formula	theory	remark	barrier height ΦBn [eV]
single-layer ZrS2 contacted by HfSiS	ML-r2SCAN+rVV10 with HSE06 band edges	this method failed a lab check	0.26
single-layer α-In2Se3 (octahedral In down) contacted by NiSi2(110)	ML-r2SCAN+rVV10 with HSE06 band edges	this method failed a lab check	-0.37
single-layer SnO contacted by TiTe2	ML-r2SCAN+rVV10 with HSE06 band edges	this method failed a lab check	2.67
single-layer PtS2 contacted by TaN(100)	ML-r2SCAN+rVV10 with HSE06 band edges	this method failed a lab check	1.13
monolayer h-BN on NiSi2(110)	ML-r2SCAN+rVV10 with HSE06 band edges	this method failed a lab check	3.38
monolayer SnS on TaSe2	ML-r2SCAN+rVV10 with HSE06 band edges	this method failed a lab check	1.90
single-layer antimonene contacted by NiAl(110)	ML-r2SCAN+rVV10 with HSE06 band edges	this method failed a lab check	0.67
single-layer WSi2N4 contacted by Cu(100)	ML-r2SCAN+rVV10 with HSE06 band edges	this method failed a lab check	0.69
single-layer HfS2 contacted by Ru(11-20)	ML-r2SCAN+rVV10 with HSE06 band edges	this method failed a lab check	0.63
monolayer phosphorene on TiN(100)	ML-r2SCAN+rVV10 with HSE06 band edges	this method failed a lab check	0.11
single-layer h-BN contacted by Sn(100)	ML-r2SCAN+rVV10 with HSE06 band edges	this method failed a lab check	2.83
single-layer arsenene contacted by Cu3Au(111)	ML-r2SCAN+rVV10 with HSE06 band edges	this method failed a lab check	0.66
monolayer WSSe (Se side down) on Ca2N	ML-r2SCAN+rVV10 with HSE06 band edges	this method failed a lab check	0.48
monolayer ZrS3 on Pd(110)	ML-r2SCAN+rVV10 with HSE06 band edges	this method failed a lab check	0.47
single-layer WS2 contacted by RhTe2	ML-r2SCAN+rVV10 with HSE06 band edges	this method failed a lab check	1.12
single-layer TiS3 contacted by W(100)	ML-r2SCAN+rVV10 with HSE06 band edges	this method failed a lab check	-0.04